Machine-learning estimates, not calculations

We ran ML-estimated r2SCAN+rVV10 on TiSe$_{2}$(0001) with a Nb$_{3}$Ge(111) overlayer and found that its work of separation W$_{sep}$ is 2.2 J m-2.